Source of all values: a machine-learned model estimating the named method's output, not calculations or measurements. Some random noise has been added.

Our ML-predicted HSE06 estimate of the neutral complex binding energy for SiGe, ordered as zinc blende (the real alloy is random) containing Ag at an interstitial site and Y occupying one Si site as nearest neighbours is 3.0 eV.
For the binding energy (energy released when two neutral defects form a neutral pair) of the nearest-neighbour pair of a single B interstitial and the Na_i defect in Si, ML-predicted HSE06 yields about 1.8 eV.
What does ML-predicted HSE06 give for the pair binding energy (energy of the isolated neutral defects minus that of the neutral pair) of a single Cl atom replacing O immediately neighbouring Bi at a site normally held by O in rock-salt MgO? 4.15 eV.
In ML-predicted r2SCAN+rVV10, the impurity-modified work of separation associated with the W(110)-on-WSi2(101) (molybdenum disilicide structure) interface carrying F at 9.3 atoms per nm² (remark: this method has passed no lab check, and failed one on pairs that react) is about 0.8 J/m2.
Here the impurity-modified work of separation for the Ce(111)/MoB(110) (α-MoB structure) junction incorporating 1.00 ML of O (remark: this method has passed no lab check, and failed one on pairs that react) is given by ML-predicted r2SCAN+rVV10 as 1.8 J/m².
The ML-predicted r2SCAN prediction for the interfacial work of separation of an overlayer of Fe(110) on rock salt-type NaCl(110) with a sheet density of 6.1e14 S atoms per cm² at the buried interface (remark: not checked against measurements) is 0.0 J/m2.
With ML-predicted HSE06, the association energy (energy released on pairing, with all species neutral) for an extra W atom between lattice sites immediately neighbouring the F-on-Si substitution in SiGe, ordered as zinc blende (the real alloy is random) is 2.2 eV.
For an extra Mo atom between lattice sites next to one As atom in place of a host Ge atom in Ge, the neutral-state binding energy expected from ML-predicted HSE06 is 0.4 eV.
This section concerns interstitial Ag at the interface that Si(111) forms with ErS (remark: an idealized interface), whose segregation energy (final minus initial energy as the dopant leaves the semiconductor interior for the best interface site) in ML-predicted r2SCAN is -3.1 eV.
If ML-predicted HSE06 is used for an extra vanadium atom between lattice sites and a single Y atom replacing Si in adjacent positions in the silicon lattice, the resulting pair binding energy (energy of the isolated neutral defects minus that of the neutral pair) is 2.2 eV.
For the O monovacancy directly beside substitutional B on the Sc site in Sc2O3, we find the ML-predicted HSE06 association energy (energy released on pairing, with all species neutral) to be 0.90 eV.
